Machine-learned estimates follow: all values approximate what the named method would give, and none is a calculation or measurement. Some random noise has been added.

Based on estimated r2SCAN, the segregation energy (dopant energy at the best interface site minus that inside the semiconductor) for interstitial S at the interface of Si (100) with an overlayer of BaGe (remark: an idealized interface) is estimated at -4.18 eV.
Density functional theory with estimated HSE06 puts the incremental interstitial binding energy for the defect in diamond-cubic Ge (Fd-3m) made by adding the Cu interstitial to a dopant-vacancy complex of composition Al4V (remark: all defects neutral) at 1.80 eV.
For the interface segregation energy (lowest-energy interface site minus semiconductor bulk site) for a single In atom replacing Si sitting between the Mn₅Ge₃ (Mn5Si3 type) film and the SiGe (110) surface (remark: an idealized interface), the estimated r2SCAN value is -1.04 eV.
The work of separation obtained with estimated r2SCAN+rVV10 for a film of Co (0001) on MoSi₂ (001) with 9.8 H atoms per square nanometre at the interface (remark: this method has passed no lab check, and failed one on pairs that react) is 2.8 J/m2.
If estimated r2SCAN is used for the Au (111)/Co-terminated CoSi (111) interface after the addition of H at a coverage of 1/2 ML (remark: not checked against measurements), the resulting interfacial work of separation (both surfaces relaxed, impurity retained by the one that binds it more strongly) is 1.2 J/m2.
Within the estimated r2SCAN approximation, the dopant segregation energy (positive if the dopant prefers the semiconductor interior to every interface site) for Mg on the Ge sublattice at the interface that Ge (100) forms with TaRu (relaxed from COD 1523017) (remark: an idealized interface) takes the value about -2.6 eV.
The segregation energy per dopant atom for the Eu/SiGe (100) interface with a single Mo interstitial (remark: an idealized interface), according to estimated r2SCAN, is -2.5 eV.
When interstitial Al next to interstitial Cl in diamond cubic Si (Fd-3m) is treated with estimated HSE06, the binding energy (positive if they attract) (between neutral defects) is about 0.43 eV.
The association energy for neutral defects (positive if bound) for interstitial C next to interstitial N in diamond cubic Si (Fd-3m), according to estimated HSE06, is 2.7 eV.
The estimated HSE06 prediction for the binding energy (positive if they attract) (between neutral defects) of the O-O pair (O_N–O_i) in aluminum nitride (AlN) is 3.2 eV.
The estimated HSE06 prediction for the trap binding energy (last interstitial only, all species neutral, positive if trapped) of one Mn atom in an interstitial position added to the Ga4V cluster in diamond-cubic Ge (Fd-3m) is 2.38 eV.
